1. BaCu2Al3 (P6/mmm), (11-22)-oriented surface: ML-r2SCAN+rVV10 specific surface energy 1.07 J/m^2
2. La2Mo3O12 (C2/c): ML-r²SCAN (remark: without LO-TO splitting) ω_max(Γ) 940 cm^-1
3. Zn15PbC8 (F-43m): ML-r2SCANh predicted band-gap energy 0.00 eV
4. KCdRhCl6 (Imma): ML-r²SCAN heat of formation -1.37 eV/atom